{"formula": "Ca3In8Ni21O24", "sg": "P21/m", "xc": "ML-r2SCAN+rVV10", "estimated band gap [eV]": 0.00}
{"formula": "CoAl–ZnTe(110) interface", "xc": "ML-DFT (r2SCAN)", "interface energy [J/m²]": 1.41}
{"formula": "K5In3F14", "sg": "P4/mnc", "xc": "ML-DFT (r2SCAN)", "formation energy [eV/atom]": -2.97}
{"formula": "AgSbS2", "sg": "C2/c", "case": "neutral Sb vacancy, Sb-rich", "xc": "ML-r2SCAN+rVV10", "formation energy [eV]": 2.28}
{"formula": "LaHgPO", "sg": "P4/nmm", "case": "O-on-P antisite defect, at the allowed chemical potentials that minimize its formation energy", "xc": "ML-r2SCAN with HSE06 band edges", "remark": "further charges may be stable", "formation energy with Fermi level in mid gap [eV]": 1.90}
{"formula": "Ba2Sr6Au", "sg": "Fm-3m", "xc": "ML-DFT (r2SCAN)", "bulk modulus [GPa]": 12.3}
{"formula": "ordered Cs0.5K0.5Cl", "sg": "C2/m", "xc": "ML-hybrid DFT (HSE06)", "estimated band gap [eV]": 6.29}
{"formula": "Zn4GeN4", "sg": "P31m", "xc": "ML-DFT (r2SCAN)", "formation energy [eV/atom]": -0.06}